Neural-network predictions (not calculations)

ML-r²SCAN run on monoclinic HTeO6Mn [P21] finished: hole eff. mass = 6.2 m_e